Within ML-hybrid DFT (HSE06), SnTaO4 (space group Cm) is found to have a birefringence of 0.143.